We used a machine-learned model to estimate what the named method would give for every value below; these are not calculations or measurements. Some random noise has been added.

Within ML-predicted r2SCAN+rVV10, the relaxed interfacial work of separation for Cu (111) on Co2Si-structured Ni2Si (210) with a sheet density of 4.8e14 B atoms per cm² where the two meet (remark: this method has passed no lab check, and failed one on pairs that react) comes to 3.5 J/m2.
In the case of rutile-structured OsO2 (110) coated with Au (001), with 6.2e14 atoms/cm² of B at the boundary (remark: not checked against measurements), the relaxed work of separation (cost per unit area of detaching the film, with the impurity on the more favourable face) from ML-predicted DFT (r2SCAN) is about 1.7 J/m2.
Going by ML-predicted r2SCAN+rVV10, the relaxed film-substrate work of separation for a film of Ir (001) on Al2O3 (0001) (corundum type) with B at an areal density of 8.5 nm^-2 at the interface (remark: this method failed a lab check: a work of adhesion's change between two substrates) should be 1.98 J/m2.
Note on fluorite-structured SrF2 (111) covered first with 2.0e14 atoms/cm² of Cl and then with Au (111) (remark: not checked against measurements): work of separation (relaxed separated slabs minus the joined interface, per unit area, with the impurity on its preferred side) with ML-predicted DFT (r2SCAN) is 0.1 J/m2.
The table lists the ML-predicted DFT (r2SCAN) relaxed separation work for an interface holding an amount of P equivalent to 2.33 ML between Ba (110) and Zr-terminated aluminium diboride-structured ZrB2 (0001) (remark: not checked against measurements) as 1.9 J/m2.
Using ML-predicted DFT (r2SCAN), we find that the relaxed separation work (lower of the values for leaving the impurity on the film or on the substrate) for Pt (111) on andalusite-structured Al2SiO5 (101) with 4.0 Ti atoms per square nanometre trapped beneath the film (remark: not checked against measurements) is 1.23 J/m2.
